Learned estimates of DFT results for possibly hypothetical materials.

| compound | method | interface energy E_int [J m⁻²] |
|---|---|---|
| Zr₃Si₂/Ge(100) | ML-r²SCAN | 0.43 |
| TiCu₂Al/InP(100) | ML-r²SCAN | 0.53 |